# Properties predicted by machine learning (not calculations)

When Ni₃Mo on amorphous zirconia is calculated with ML-r2SCAN (remark: a learned potential made the glass), the unrelaxed interfacial separation energy per unit area is 2.06 J m-2.
When AlGaN₂(0001) contacted by Rh₂Ge is calculated with ML-r2SCAN, the interface energy is 1.73 J m-2.
When Sr2H3Br (space group P-3m1) is calculated with ML-r2SCAN, the electron effective mass m* is 0.60 mₑ.
When amorphous Ge41Sb21In36Te2 is calculated with ML-r2SCAN with HSE06's shift (remark: a learned potential made the glass; this method failed a lab check), the predicted optical gap E_opt from Tauc extrapolation is 0.27 eV.
When a-Si-Zn-O (cation ratio Si:Zn = 60:40) is calculated with ML-r2SCAN+rVV10 (remark: a learned potential made the glass), the Young modulus is 66 GPa.
We ran ML-r2SCAN on Hg and Pt on each other's sites in PtHg (space group Pm-3m) (charge: 0) and found that its close anti-site pair energy is 0.91 eV.
When La2Y9Al14Pt21 (space group R-3m) is calculated with ML-r2SCAN, the bulk modulus K is 135 GPa.
When bilayer Bi2NbO5(OH) is calculated with ML-r2SCAN+rVV10 (remark: this method failed a lab check), the work of separation W_sep is 0.499 J m-2.
We ran ML-r2SCAN on Cu2 P1 S4 Si1 (space group #2) and found that its direction-averaged phonon thermal conductivity of the isotopically pure crystal at 300 K from the Boltzmann transport equation with r2SCAN is 3.7 W/m·K.
We ran an ML model of a dielectric-dependent hybrid+SOC on PbHfO3/Sr0.5Pb0.5SnO3 on Ca0.5Pb0.5TiO3(001) (remark: this method failed a lab check) and found that its band offset CBM(Sr₀.₅Pb₀.₅SnO₃) − CBM(PbHfO₃) is 0.01 eV.
When ruthenium aluminide (100) on top of Ba₂ZnN₂(110) is calculated with ML-r2SCAN+rVV10 with HSE06 band edges (remark: this method failed a lab check), the Ec − EF at the interface is 0.00 eV.
When Sb on O's site in C15H14N4O6 (space group P-1) is calculated with ML-r2SCAN with HSE06 band edges (remark: further charges may be stable), the (+/0) donor level above the valence band is 0.96 eV.
When the (0001) surface of Ge1 Si1 Te3 (space group #147) is calculated with ML-r2SCAN+rVV10, the γ_surf is 0.14 J m-2.
We ran ML-r2SCAN on a-Zr₂₃.₁Hf₆.₉Si₄.₅O₅₈.₃N₇.₂ (remark: a learned potential made the glass) and found that its dielectric constant κ (static) is 21.0.
When Zr₃Au on amorphous alumina is calculated with ML-r2SCAN (remark: a learned potential made the glass), the unrelaxed interfacial separation energy per unit area is 2.94 J m-2.
We ran ML-HSE06 on Eu1 Rb1 Se2 (space group #194) and found that its predicted E_gap is 0.27 eV.
When amorphous Tb0.6Ga0.4O1.5 on Si is calculated with ML-r2SCAN with hybrid band edges (remark: a learned potential made the glass; this method failed a lab check; 4f levels left out), the CBO (Tb₀.₆Ga₀.₄O₁.₅ relative to Si) is 1.03 eV.
We ran ML-r2SCAN on amorphous Si40Ta35Y25 oxide (remark: a learned potential made the glass) and found that its predicted bandgap energy with band tails included is 4.01 eV.
When c-BN(001) contacted by MgCu₂ is calculated with ML-r2SCAN, the interface energy is 4.00 J m-2.
When amorphous germanium-silicon-selenium-sulfur (52 at.% Ge, 6 at.% Si, 36 at.% Se and 6 at.% S) is calculated with an ML model of a learned potential, the ρ is 4.39 g/cm3.
We ran ML-r2SCAN with HSE06 band edges on silicon(111) contacted by RhPb₂ (remark: this method failed a lab check) and found that its Ec − EF at the interface is 0.63 eV.
When Au1 Ba6 Zn5 (space group #65) is calculated with ML-r2SCAN, the G-modulus is 14.7 GPa.
We ran ML-r2SCAN on the (100) surface of Er1 Hf1 Si2 Zn1 (space group #63) and found that its vacuum work function is 4.16 eV.
We ran ML-r2SCAN on Mn1 V6 Zn5 (space group #71) and found that its free-carrier plasma frequency is 2.30 eV.
We ran ML-r2SCAN+U+rVV10 on Br4 F2 Pt1 Rb2 (space group #12) and found that its hole effective mass mp* is 1.81 mₑ.
When Au1 Mg2 (space group #189) is calculated with ML-r2SCAN, the formation energy is -0.50 eV per atom.
When Ag1 Ga1 Si1 Te4 (space group #82) is calculated with ML-r2SCAN and r2SCAN+rVV10, the static k value is 11.6.
We ran ML-r2SCAN on Mg1 N4 Sc2 Ta1 (space group #10) and found that its bulk modulus K is 232 GPa.
When the amorphous Y₀.₉Nb₀.₁O₁.₆/4H-SiC interface is calculated with ML-r2SCAN with hybrid band edges (remark: a learned potential made the glass; this method failed a lab check), the CBO (Y₀.₉Nb₀.₁O₁.₆ relative to 4H-SiC) is -0.11 eV.
When the arsenic(0001)/single-layer tin monosulfide junction is calculated with ML-r2SCAN+rVV10, the unrelaxed separation energy per unit area is 0.34 J m-2.
We ran an ML model of a dielectric-dependent hybrid+SOC on K0.5Na0.5NbO3/Sr0.5Ca0.5Hf0.5Sn0.5O3 on BaTiO3(001) (remark: this method failed a lab check) and found that its band offset CBM(Sr₀.₅Ca₀.₅Hf₀.₅Sn₀.₅O₃) − CBM(K₀.₅Na₀.₅NbO₃) is 3.15 eV.
When the SrSn₀.₂₅Ti₀.₇₅O₃–Ca₀.₅Pb₀.₅ZrO₃ heterointerface, (001) orientation, at the in-plane lattice constant of PbZr₀.₇₅Sn₀.₂₅O₃ is calculated with an ML model of a dielectric-dependent hybrid+SOC (remark: this method failed a lab check), the band offset CBM(Ca₀.₅Pb₀.₅ZrO₃) − CBM(SrSn₀.₂₅Ti₀.₇₅O₃) is 1.61 eV.